Estimated by a model fitted to DFT

estimated r2SCAN+rVV10 predicts that P-6m2 WN(0001) deposited on Ibam SiSe<sub>2</sub>(010) (remark: this method failed a lab check: work of separation) has a work of interfacial separation of 1.68 J/m².
estimated r2SCAN+rVV10 predicts that Pm-3m LiTl(110) deposited on P6<sub>3</sub>/mmc Zn(0001) has a work of interfacial separation of 1.09 J/m².